PbSnP4N8 (R3m) | ML-r2SCAN+rVV10 | shear modulus: 63 GPa